At the ML-r²SCAN+rVV10 level, Ag2GaMoPt4Te14 [C2/m] shows a plasma frequency of 1.77 eV.

At the ML-r2SCAN level, AgCd5Sr [P4/mmm] shows a plasma frequency of 5.82 eV.

At the ML-r²SCAN, from the Fermi surface level, Mg4Si2Y [Cmmm] shows a mean plasma frequency of 4.63 eV.

According to ML-r2SCAN, Al2Ni6Rh3Zn4 [C2/m] has a plasma frequency of 3.89 eV.

At the ML-r2SCAN level, Sr3La2Hf3Ta5Al2Ir10 [I-4m2] shows a plasma frequency of 2.46 eV.

At the ML-r2SCAN level, Co2Fe3Ir4 [C2/m] shows a plasma frequency of 3.64 eV.

At the ML-r2SCAN level, CaMgSc2 [P4mm] shows a plasma frequency of 2.53 eV.

According to ML-r2SCAN, Ga4SrZn6 [P3121] has a plasma frequency of 4.66 eV.

At the ML-r2SCAN level, HfSiZn [I4mm] shows a plasma frequency of 4.01 eV.

At the ML-r²SCAN+rVV10 level, Pm9Sn2BiSe3N3 [Pmm2] shows a plasma frequency of 2.45 eV.

According to ML-r2SCAN, Ge4Ni4TiZr [I4/mmm] has a plasma frequency of 3.42 eV.

At the ML-r2SCAN level, Ba4MgGa6Cu3 [P-3] shows a plasma frequency of 2.88 eV.

At the ML-r2SCAN level, Cu2FeHf [P-4m2] shows a plasma frequency of 3.54 eV.

According to ML-r2SCAN, Mg4Sb2N [I4/mmm] has a plasma frequency of 3.29 eV.

According to ML-r2SCAN, CaCu6In6 [Immm] has a plasma frequency of 5.35 eV.

According to ML-r2SCAN, GeNiRh2 [I-4m2] has a plasma frequency of 4.19 eV.